Estimates for ideal, clean interfaces

P6/mmm YB2(11-20) on R-3 CaSnO3(01-12)
functional: ML-r2SCAN+rVV10
remark: this method failed a lab check: work of separation
separation work: 2.03 J/m^2

SrPd2(100)/AgCuS(110) interface
functional: ML-r2SCAN+rVV10
remark: this method failed a lab check: work of separation
separation work: 2.35 J/m^2

Gd2BiO2(001)/Ta(100) interface
functional: ML-r2SCAN+rVV10
separation work: 3.21 J/m^2

CuMnAs(100)/Co2Al9(101) interface
functional: ML-r2SCAN+rVV10
separation work: 2.61 J/m^2

ZnGa2O4(100)/SiC(100) [F-43m] interface
functional: ML-r2SCAN+rVV10
separation work: 5.38 J/m^2

ScAl3(100)/YPt3(111) interface
functional: ML-r2SCAN+rVV10
separation work: 3.68 J/m^2

BeSe(110)/Dy2O3(110) interface
functional: ML-r2SCAN+rVV10
separation work: 1.8 J/m^2

TiAl3(112)/LuIr2(100) interface
functional: ML-r2SCAN+rVV10
separation work: 4.46 J/m^2

KCl(001) (rock salt type) with a Be(0001) overlayer
functional: ML-r2SCAN+rVV10
remark: this method failed a lab check: a work of adhesion's change between two substrates
ideal work of separation (W_sep): 0.31 J/m^2

Ti5Te4(110)/ZnSnF6(01-12) interface
functional: ML-r2SCAN+rVV10
remark: this method failed a lab check: work of separation
separation work: 0.58 J/m^2

La(001) on PdSi(111) (MnP structure)
functional: ML-r2SCAN+rVV10
remark: this method has passed no lab check, and failed one on pairs that react
ideal work of separation (W_sep): 2.9 J/m^2

trigonal Pr2O3(0001)/Ag2SeO4(001) interface
functional: ML-r2SCAN+rVV10
separation work: 1.38 J/m^2

PdSe2(001)/Mg3NF3(100) interface
functional: ML-r2SCAN+rVV10
separation work: 0.55 J/m^2

Pb(100)/TaC(100) interface
functional: ML-r2SCAN+rVV10
separation work: 1.05 J/m^2

Ca(100)/LuMg(100) interface
functional: ML-r2SCAN+rVV10
separation work: 1.28 J/m^2

Pt2Si3(0001)/K2PdCl6(111) interface
functional: ML-r2SCAN+rVV10
remark: this method failed a lab check: work of separation
separation work: 1.21 J/m^2